Estimated by a model fitted to DFT

Q: What does surrogate r2SCAN+rVV10 give for I4/mmm TaNi2(112) on R-3m RbTbSe2(10-14) (remark: this method failed a lab check: work of separation)?
A: The ideal work of separation is 1.83 J/m^2.

Task: estimate the surrogate r2SCAN+rVV10 result for the TmTl (111) [Pm$\bar{3}$m]/W$_2$C (010) [Pbcn] interface.
Answer: ideal work of separation 3.5 J/m^2

Q: What does surrogate r2SCAN+rVV10 give for the MgAl$_2$C$_2$ (0001) [P$\bar{3}$m1]/MgBe$_2$N$_2$ (0001) [P$\bar{3}$m1] interface?
A: The ideal work of separation is 0.53 J/m^2.

Task: estimate the surrogate r2SCAN+rVV10 result for P42/mnm MgF2(110) on I41/amd LuPO4(100).
Answer: ideal work of separation 0.61 J/m^2

Task: estimate the surrogate r2SCAN+rVV10 result for Pnma SrCO3(101) on Fm-3m KF(100).
Answer: ideal work of separation 0.52 J/m^2

Task: estimate the surrogate r2SCAN+rVV10 result for the IrO$_2$ (100) [P4$_2$/mnm]/PdAs$_2$ (100) [Pa$\bar{3}$] interface.
Answer: ideal work of separation 2.14 J/m^2

Q: What does surrogate r2SCAN+rVV10 give for Ce(111) on GeO2(0001) (quartz structure) (remark: this method failed a lab check: a work of adhesion's change between two substrates)?
A: The ideal work of separation is 0.82 J/m^2.

Q: What does surrogate r2SCAN+rVV10 give for K (110) bonded to zabuyelite-structured Li$_2$CO$_3$ (001) (remark: this method failed a lab check: a work of adhesion's change between two substrates)?
A: The ideal work of separation is 0.5 J/m^2.

Q: What does surrogate r2SCAN+rVV10 give for the InTe (110) [Fm$\bar{3}$m]/Ga$_2$S$_3$ (010) [Cc] interface (remark: this method failed a lab check: work of separation)?
A: The ideal work of separation is 0.48 J/m^2.

Q: What does surrogate r2SCAN+rVV10 give for the Ti$_2$AlC (0001) [P6$_3$/mmc]/ThO$_2$ (111) [Fm$\bar{3}$m] interface (remark: this method failed a lab check: work of separation)?
A: The ideal work of separation is 1.96 J/m^2.

Task: estimate the surrogate r2SCAN+rVV10 result for the YCuS$_2$ (100) [Pnma]/Sr$_3$Sn$_2$O$_7$ (100) [Cmcm] interface.
Answer: ideal work of separation 0.77 J/m^2

Task: estimate the surrogate r2SCAN+rVV10 result for the HfH$_2$ (112) [I4/mmm]/Mo (100) [Im$\bar{3}$m] interface.
Answer: ideal work of separation 4.36 J/m^2

Task: estimate the surrogate r2SCAN+rVV10 result for Be (0001) bonded to TiSi-terminated Mn5Si3-structured Ti$_5$Si$_3$ (0001) (remark: this method has passed no lab check, and failed one on pairs that react).
Answer: ideal work of separation 3 J/m^2

Task: estimate the surrogate r2SCAN+rVV10 result for the Cu (100) [Fm$\bar{3}$m]/Re (10$\bar{1}$1) [P6$_3$/mmc] interface.
Answer: ideal work of separation 4.28 J/m^2

Task: estimate the surrogate r2SCAN+rVV10 result for the Nb$_3$Au (100) [Pm$\bar{3}$n]/AlGaN$_2$ (100) [Pmc2$_1$] [wurtzite (11-20)] interface (remark: this method failed a lab check: work of separation).
Answer: ideal work of separation 3.38 J/m^2

Task: estimate the surrogate r2SCAN+rVV10 result for the Co$_2$Si (100) [Pnma]/NdHg (110) [Pm$\bar{3}$m] interface.
Answer: ideal work of separation 3.37 J/m^2

Q: What does surrogate r2SCAN+rVV10 give for I4/mmm In(001) on Pm-3m TiRe(110)?
A: The ideal work of separation is 2.9 J/m^2.

Q: What does surrogate r2SCAN+rVV10 give for the Ni$_3$Sn$_4$ (20$\bar{1}$) [C2/m]/MoSi$_2$ (101) [I4/mmm] interface?
A: The ideal work of separation is 2.49 J/m^2.

Q: What does surrogate r2SCAN+rVV10 give for the TiSi (001) [Pnma]/TiAl (001) [P4/mmm] interface?
A: The ideal work of separation is 3.81 J/m^2.

Q: What does surrogate r2SCAN+rVV10 give for Ni (001) bonded to zircon-structured ZrSiO$_4$ (101) (remark: this method failed a lab check: a work of adhesion's change between two substrates)?
A: The ideal work of separation is 1.53 J/m^2.

Task: estimate the surrogate r2SCAN+rVV10 result for the AuSn (0001) [P6$_3$/mmc]/Pd (111) [Fm$\bar{3}$m] interface.
Answer: ideal work of separation 2.98 J/m^2

Task: estimate the surrogate r2SCAN+rVV10 result for the CsPbCl$_3$ (110) [Pm$\bar{3}$m]/SnO$_2$ (100) [P4$_2$/mnm] interface.
Answer: ideal work of separation 0.65 J/m^2

Q: What does surrogate r2SCAN+rVV10 give for CuAu(101) on Sr-ended SrZrO3(010) (orthorhombic perovskite structure) (remark: this method failed a lab check: a work of adhesion's change between two substrates)?
A: The ideal work of separation is 0.93 J/m^2.

Task: estimate the surrogate r2SCAN+rVV10 result for R-3m MoB2(10-14) on I41/amd Sn(100).
Answer: ideal work of separation 1.94 J/m^2